Surrogate-model predictions

crystal	symmetry	case	theory	result
wurtzite GaN	P63mc	Sb on the Ga site beside C on the Ga site	ML-predicted HSE06	binding energy (positive if they attract) (between neutral defects) 1.26 eV
HfO2	Pca21	Ni interstitial as a nearest neighbour of a single Re atom replacing Hf	surrogate HSE06	energy gain upon Re_Hf(+1) + Ni_i(0) → Re_Hf–Ni_i(+1) 0.62 eV
monoclinic ZrO2	P21/c	interstitial H atom with the S_O substitutional defect as its nearest neighbour	ML-estimated HSE06	binding energy (positive if they attract) (S_O(+2) + H_i(+1) → S_O–H_i(+3)) 0 eV
4H-SiC	-	Al replacing a C atom next to substitutional Mg on the Si sublattice	estimated HSE06	stabilization energy of the pair in Al_C(+2) + Mg_Si(+1) → Al_C–Mg_Si(+3) 2.21 eV